According to ML-hybrid DFT (HSE06), the (110) surface plane of KMnHAs3O10 [C2/c] (from the bulk band edges) has an ionization energy of 7.69 eV. According to ML-DFT (r2SCAN), HfNb3In [C2/m] has an unscreened plasma frequency of 3.10 eV. According to an ML model of a learned potential, glassy arsenic-antimony-selenium (23 at.% As, 9 at.% Sb and 68 at.% Se) has a ρ of 4.48 g/cm^3. At the ML-DFT (r2SCAN) level, glassy La-Si-Ti-O (cation ratio La:Si:Ti = 47:44:9) (remark: a learned potential made the glass) shows a ΔEf of -3.37 eV per atom. According to ML-DFT (r2SCAN), Fr2PbF6 [C2] has a mh* of 15.0 m_0. At the ML-DFT (r2SCAN) level, CaLa2Ir9 [R-3m] shows an unscreened plasma frequency of 2.91 eV. According to ML-DFT (r2SCAN), β-AlF3 has a mh* of 5.1 m_0. According to ML-RPBE, the (11-20) surface plane of CuCa5 [P-62m] has a RPBE-calculated adsorption energy E_ads for CO of -1.40 eV. According to ML-DFT (r2SCAN), Al at infinite dilution in Rh has an enthalpy of dissolution of the solute from its elemental form of -2.01 eV. At the ML-DFT (r2SCAN) level, KHf2TiN4 [R3m] shows a formation energy of -1.61 eV per atom. At the ML-r2SCAN+rVV10 with HSE06 band edges level, Ag(001) in contact with CaCO3(10−14) shows a Schottky barrier Φn of 3.50 eV. According to ML-r2SCAN+rVV10 with HSE06 band edges, Pm-3m MgAu(110) on R-3m Bi2Te2Se(0001), fit 2 (remark: this method failed a lab check) has a Schottky barrier Φn of -0.86 eV. At the ML-DFT (r2SCAN) level, KSc3Al7C3N3O5 [Cm] (remark: without LO-TO splitting) shows a maximum zone-center phonon frequency (no LO-TO splitting) of 900 cm^-1. At the ML-DFT (r2SCAN) level, Cd2GaTaO6 [P2_1/c] shows a formation energy of -2.15 eV per atom. At the ML-r2SCAN+rVV10 level, C20H15N3O [P-1] shows a predicted bandgap energy of 2.47 eV. At the ML-DD-RSH-CAM level, P vacancy in CaZn2Ga2P4 [R-3m] (remark: further charges may be stable) shows a (0/−) defect level above the top of the valence band of 0.67 eV.